ML-r²SCAN gives La3Ru2Al3 [C2/m] a lowest plasmon of 13.1 eV.

ML-r²SCAN predicts that Ca1 Cs1 Fe4 P4 [P4/mmm] has a lowest plasmon of 15.4 eV.

ML-r²SCAN predicts that Ba2 Pd1 Y5 [Pbam] has a lowest plasmon of 9.7 eV.

ML-r²SCAN predicts that F1 Si3 Sr4 [Pmm2] has a lowest plasmon of 10.8 eV.

ML-r²SCAN predicts that MgGa6Pt [I4/mmm] has a lowest plasmon of 14.2 eV.

ML-r²SCAN predicts that ScNb5C4 [C2/m] has a lowest plasmon of 20.6 eV.

ML-r²SCAN predicts that Al3 Ba4 Sn1 [Pmm2] has a lowest plasmon of 9.4 eV.

ML-r²SCAN predicts that Mn3Fe2Co10Si10 [P-3m1] has a lowest plasmon of 22.0 eV.

ML-r²SCAN predicts that Co1 Sn1 Ta1 V1 [F-43m] has a lowest plasmon of 19.1 eV.

ML-r²SCAN gives Ba8 Pd6 Zr1 [R-3] a lowest plasmon of 7.3 eV.

ML-r²SCAN gives In4 Sb3 [R-3m] a lowest plasmon of 12.6 eV.

ML-r²SCAN predicts that Sr2Pt4Al3Si [P31m] has a lowest plasmon of 13.7 eV.

ML-r²SCAN predicts that Au2 Ga1 Sr1 [Amm2] has a lowest plasmon of 10.5 eV.

ML-r²SCAN gives La3 Pd7 Zn4 [C2/m] a lowest plasmon of 11.0 eV.

ML-r2SCAN+rVV10 predicts that Bi1 Pt1 Y2 [P4/mmm] has a lowest plasmon of 12.9 eV.

ML-r²SCAN predicts that SrCa3Mg3 [Cmmm] has a lowest plasmon of 9.3 eV.

ML-r²SCAN gives Cu7 Ni2 Y3 [R-3m] a lowest plasmon of 11.9 eV.

ML-r²SCAN predicts that La1 Mg3 Sn3 Sr3 Y2 [C2] has a lowest plasmon of 11.5 eV.

ML-r²SCAN predicts that Ag17 Ba2 Ge6 Pt13 Sn1 [P3m1] has a lowest plasmon of 11.7 eV.

ML-r²SCAN gives As4 La1 Rh6 [P-6m2] a lowest plasmon of 18.7 eV.

ML-r2SCAN+rVV10 predicts that Ba6 Lu1 N5 Ti1 [Fd-3m] has a lowest plasmon of 6.2 eV.

ML-r²SCAN predicts that Al3 Co3 Cu1 Mn6 Ru1 [P-4] has a lowest plasmon of 17.3 eV.

ML-r²SCAN predicts that Mo1 Re2 Ta3 [Cmmm] has a lowest plasmon of 17.9 eV.

ML-r²SCAN gives Cu3 Pt4 Ti1 [P4/mmm] a lowest plasmon of 19.3 eV.